A fitted model's guesses for real and hypothetical materials (not simulated directly).

We ran ML-r²SCAN on the Ce8Zr7GeO32 (010) surface in Fmmm and found that its surface energy γ is 1.05 J/m2.

We ran ML-r²SCAN+rVV10 on Ca16SiSe11S7 in P-4m2 and found that its isotope-pure κph at T = 300 K, averaged over directions (BTE, r2SCAN) is 5.2 W/m·K.

When the (111) surface of Bi4O4Se3 in P4/mmm (from the bulk band edges) is calculated with ML-HSE, the ionization potential is 4.66 eV.

When amorphous gallium tin magnesium oxide (Ga0.51Sn0.4Mg0.09O1.655) is calculated with ML-r²SCAN (remark: a learned potential made the glass), the static relative permittivity εr is 13.0.

We ran an ML model of the study of adsorption in HSE06 (starting from r²SCAN+rVV10's structures) on the (011) surface of Sn2Te3Se3 in Cmcm and found that its Ead of O using HSE06 is 1.54 eV.

When CdS(0001) covered by Zr2Cu is calculated with ML-r²SCAN with HSE06 band edges (remark: this method failed a lab check), the n-SBH is -0.25 eV.

When a Bi(0001)/Ta-terminated Ta2AlC(0001) stack is calculated with ML-r²SCAN+rVV10 (remark: this method failed a lab check), the ideal work of separation is 1.87 J/m2.

We ran ML-r²SCAN with HSE06 band edges on a Co-for-Zn substitution (Co_{Zn}) in CuZn3InS5 (copper zinc indium sulfide) in P1 (optimal growth conditions for forming the defect) (remark: further charges may be stable) and found that its defect formation energy E^f for a mid-gap Fermi level is -0.02 eV.

We ran ML-r²SCAN+rVV10 with HSE06 band edges on cubic K2SiF6(111)/SiO2(101) (P41212) and found that its valence band offset (film relative to the substrate) is -0.10 eV.

When amorphous W48As21Bi17Zr14 oxide is calculated with ML-r²SCAN with HSE06's shift (remark: a learned potential made the glass; this method failed a lab check), the predicted Tauc-plot optical bandgap is 4.07 eV.

When a V(110)/Pt2Si(101) stack is calculated with ML-r²SCAN+rVV10 (remark: this method failed a lab check), the ideal work of separation is 4.20 J/m2.

When Tl4Hg5Ge2Se4S7 in C2/m is calculated with ML-r²SCAN, the high-frequency dielectric constant ε∞ is 7.65.